# Machine-learning estimates

formula	symmetry	case	functional	WF [eV]
AuCa4CoSi2	I4/mcm	(301) surface plane	ML-DFT-r2SCAN	2.7
Ni3As2	Ibam	(101) surface	ML-DFT-r2SCAN	4.9
HoIn12Mn2Y15Zn3	P-3m1	(10-10) surface plane	ML-DFT-PBEsol	3.6
IrO3Sr	P63/mmc	(21-30) surface plane	ML-DFT-r2SCAN	4.5